| formula | space group | method | result |
|---|---|---|---|
| LiCu₂Mg₂Al₃Se₈ | #25 | ML-r2SCAN | electronic permittivity by r2SCAN 5.56 |
| Sn₂GeO₄ | #135 | ML-r2SCAN | electronic permittivity by r2SCAN 5.22 |
| C₈H₂₀S₂CoO₆ | #2 | ML-HSE06 | electronic permittivity 2.57 |
| P₂Se₅ | #43 | ML-HSE06 | electronic permittivity 5.30 |
| CsK2Li3Cd3S6 | P21 | ML-HSE06 | electronic permittivity 4.10 |
| AgSnVF6 | P-31c | ML-HSE06 | electronic permittivity 2.73 |
| CdGaF₅·7H₂O | #2 | ML-r²SCAN and r²SCAN+rVV10 | electronic permittivity 2.19 |
| ZnFeVO5 | C2/c | ML-HSE06 | electronic permittivity 4.75 |
| Cd3(BO3)2 | Pnnm | ML-HSE06 | electronic permittivity 3.35 |
| CaPaNbO₆ | #163 | ML-HSE06 | electronic permittivity 3.97 |
| C12H19Cl2N3OPd | P-1 | ML-HSE06 | electronic permittivity 2.82 |
| CsRbAu₂ | #166 | ML-r2SCAN | electronic permittivity 4.78 |
| Mg₃CdS₄ | #31 | ML-HSE06 | electronic permittivity 4.05 |
| HfAlZnIn3S7 | Cmcm | ML-r2SCAN | electronic permittivity 8.2 |
| Dy₂S₃ | #167 | ML-r2SCAN | electronic permittivity 5.68 |
| MoSO₄ | #62 | ML-HSE06 | electronic permittivity 3.71 |
| AgCuAsO₄ | #62 | ML-HSE06 | electronic permittivity 3.96 |
| ZrZn₁₁Ga₆SiN₁₆ | #4 | ML-r2SCAN | electronic permittivity 5.94 |
| InBiNb₂O₈ | #119 | ML-r2SCAN | electronic permittivity 5.10 |
| Si₃₉GaC₃₉As | #1 | ML-r2SCAN | electronic permittivity by r2SCAN 6.83 |
| Rb₄Na₄Ti₃PtO₁₂ | #2 | ML-HSE06 | electronic permittivity 2.95 |
| BeMg₂Se₃ | #156 | ML-r2SCAN | electronic permittivity by r2SCAN 4.71 |
| C₈H₂₈Cl₈N₄O₂Sn | #2 | ML-r2SCAN | electronic permittivity by r2SCAN 2.63 |
| Li₂Co(SO₄)₂ | #14 | ML-HSE06 | electronic permittivity 2.49 |